| crystal | symmetry | system | method | remark | result |
|---|---|---|---|---|---|
| Ti2Pd3/aluminum nitride (0001) | - | - | ML-r2SCAN with HSE06 band edges | this method failed a lab check | electron barrier 2.88 eV |
| Y2Se2O | C2/m, monoclinic | evaluated at temperature T = 300 K | ML-r2SCAN | - | isotopically pure lattice thermal conductivity 3.8 W/(m K) |